Predictions of a model fitted to DFT for real and hypothetical materials.

ML-r2SCAN meta-GGA run on NaMn3GaS8 (0001) surface [R-3m, rhombohedral] finished: ionization energy = 4.52 eV
ML-r2SCAN meta-GGA run on Sr4Al2O6(O2) [P2_1/c, monoclinic], (010) surface plane finished: ionization energy = 3.76 eV